Values estimated by a neural network (not first-principles results)

When TiIr3O8 (Immm, orthorhombic) is calculated with ML-r2SCAN, the mean linear thermal expansion at 300 K is 3.9 ppm/K. When the (10-12) surface of Zn3P2S8 (P-3m1) (from the bulk band edges) is calculated with ML-r²SCAN+rVV10, the ionization energy is 6.25 eV. When Ag16Ba7RhSn8O32 (Cmm2, orthorhombic) is calculated with ML-r2SCAN, the formation energy is -1.42 eV/atom. When CaLu7Ga6Ge2 (P-6m2, hexagonal) is calculated with ML-r2SCAN, the predicted band gap is 0.00 eV. We ran ML-r2SCAN on ZrNi2Ga on Si(111), with segregated Ti and found that its interface energy is -0.32 J/m². When a film of LaScO3(100) [Pnma] on SiO2(10-10) [P3221] is calculated with ML-r²SCAN+rVV10 with HSE06 band edges, the valence offset (film less substrate) is 1.66 eV. We ran ML-r2SCAN on B and Ni on each other's sites in Mg3Ni13B2 (P6/mmm) (charge: 0) and found that its energy to exchange two nearby atoms is 1.60 eV. When Y2Al3As5 (Pmn21, orthorhombic) is calculated with ML-G0W0 with spin-orbit coupling, the predicted band gap is 0.85 eV. We ran ML-HSE06 + SOC on InAs0.0625P0.9375/In0.4375Al0.5625As on GaAs(001) (remark: this method failed a lab check) and found that its electron barrier from the first layer into the second is 0.40 eV. When Al3Zn14Cd6Br6Cl35 (P21/m) is calculated with ML-r²SCAN+rVV10, the mean electron effective mass is 0.73 m_e. We ran ML-r2SCAN on Al6InTe10Au (P21/c, monoclinic) and found that its shear modulus is 11.5 GPa. We ran ML-r2SCAN on the SrNiAlSi2(100) surface (I-4m2, tetragonal) and found that its surface energy is 1.07 J/m2. When Mg diffusion via vacancies in rocksaline MgWN2 (ion charge: 2, path: the easiest) is calculated with ML-HSE06 on a learned potential's paths, the migration barrier is 2.20 eV. When the (001) surface of Sr2Cu(AsO4)2 (C2/m) (from the bulk band edges) is calculated with ML-r2SCAN, the ionization energy is 6.48 eV. When SrHf0.25Ge0.75O3/AgNb0.75Sb0.25O3 on YScO3(001) is calculated with an ML model of a dielectric-dependent hybrid + SOC (remark: this method failed a lab check), the hole barrier from the first layer into the second is -0.56 eV. When melt-quenched amorphous SiO2-SrO (molar ratio 80:20) is calculated with an ML model of a learned potential, the density is 2.69 g/cm³. When melt-quenched amorphous Te33N26Ge18Si15Se8 is calculated with ML-r²SCAN+D3 (remark: a learned potential made the glass), the predicted gap without tail states is 1.33 eV. When ZnPtBiO6 (P-31c) is calculated with ML-r2SCAN, the plasma frequency is 1.45 eV. When the point defect Ni_Fe in FeNbO4 (C2/c, monoclinic) (at the chemical potential limit most favorable to the defect) is calculated with ML-r²SCAN with HSE06 band edges (remark: further charges may be stable), the formation energy with Fermi level in mid gap is 0.94 eV. When Y5MgRu4 (P4/mmm) is calculated with ML-r2SCAN, the bulk modulus is 85 GPa. We ran ML-r²SCAN with HSE06 band edges on the point defect Si_i in CuSi2P3 (Cc, monoclinic) (at the chemical potential limit most favorable to the defect) (remark: further charges may be stable) and found that its formation energy with Fermi level in mid gap is 3.71 eV. When AgPd (R-3m) is calculated with ML-r2SCAN, the bulk modulus is 141 GPa. When KB3S5 (P-3m1, trigonal) is calculated with ML-r²SCAN+rVV10, the shear modulus is 14.5 GPa. We ran ML-r²SCAN with hybrid band edges on amorphous Sn0.9Ba0.1O1.9 on InAlAs2 (remark: a learned potential made the glass; this method failed a lab check) and found that its electron barrier is -1.14 eV.